Approximate values: calculated results with some random noise added.

Within approximate HSE06 with spin–orbit coupling, the change in electron barrier height (ΔΦ$_{B}$,n) for P substituting for Si in plane 5 (site 1, 4 Si neighbors) at the a-Hf$_{0.50}$Si$_{0.50}$/Si interface, sample 2 comes to -0.7 eV.
Result for a pair made of an oxygen substitutional on nitrogen and a silicon substitutional on boron in cubic BN (F$\bar{4}$3m, cubic), approximate HSE06 level, binding energy E$_{b}$ for neutral defects (> 0 is attractive): about 1.8 eV.
Checked the approximate r2SCAN+rVV10 interfacial work of separation for hexagonal Ru(0001) deposited on cubic KZnF$_{3}$(110) (remark: this method failed a lab check: work of separation) and got about 1.15 J m⁻².
With exchange and correlation described by approximate r2SCAN, the lowest energy found relative to the nearest-neighbour configuration for defects 4.36 Å apart in charge state -2 for a pair made of a germanium substitutional on silicon and a magnesium substitutional on silicon in 4H-SiC is about 0.0 eV.
Result for substitutional B on the Si site at the GaP/Si(001) interface (at a coverage of 0.84 × 10¹⁴ atoms cm⁻²), approximate r2SCAN level, ΔE$_{seg}$ (bulk Si → interface): about -0.26 eV.
Method: approximate dielectric-dependent hybrid with spin–orbit coupling; property: electron barrier from the first layer into the second layer; structure: the BaHf$_{x}$Ti$_{1-x}$O$_{3}$ (x = 0.5)–SrSnO$_{3}$ heterointerface, coherently strained to (001)-oriented BaHf$_{0.5}$Ti$_{0.5}$O$_{3}$ (remark: this method failed a lab check: barrier for electrons); value: about -0.47 eV.
The hole barrier from the first layer into the second layer that approximate HSE06 with spin–orbit coupling assigns to the Al$_{x}$Ga$_{1-x}$Sb (x = 0.875)–In$_{x}$Ga$_{1-x}$Sb (x = 0.1875) heterointerface, coherently strained to (001)-oriented GaSb is -0.6 eV.
Next is substitutional Sc on the Ga or In site at the In$_{0.25}$Ga$_{0.75}$As/GaAs(001) heterointerface (at a coverage of 1.56 × 10¹⁴ atoms cm⁻²), where approximate r2SCAN puts the energy difference ΔE (Ga site in the bulk-like region of In$_{0.25}$Ga$_{0.75}$As minus main interfacial site) at about -0.10 eV.
Method: approximate r2SCAN; property: unrelaxed work of separation; structure: Cd3Y on amorphous Al2O3 (remark: a learned potential made the glass); value: about 1.8 J m⁻².
The binding energy E$_{b}$ for neutral defects (> 0 is attractive) obtained with approximate HSE06 for Ge on Ga's site next to P on N's site in wurtzite GaN (P63mc) is about -0.1 eV.
The predicted (+4/+2) CTL above the VBM for a pair made of an oxygen vacancy and an oxygen vacancy in sapphire (Al$_{2}$O$_{3}$), using approximate r2SCAN, is 2.28 eV.
Within the approximate r2SCAN approximation, the peak energy of the highest guest-atom jump for migration of the W$_{\mathrm{Ti}}$–V$_{\mathrm{Ti}}$ pair in TiN takes the value about 4.61 eV.
